{"formula": "Ca₂Pd₂Cu", "sg": "C2/c", "xc": "ML-r2SCAN meta-GGA", "ρ × λ (best axis) [×10⁻¹⁶ Ω m²]": 17.7}